Surrogate-model predictions for possibly hypothetical materials.

- tetragonal MnPd5Th (P4/mmm, No. 123): ML-r²SCAN maximum plasma frequency 4.25 eV
- orthorhombic K3BaNb2Mo2O12 (Fdd2, No. 43): ML-r²SCAN μ0M 0.006 T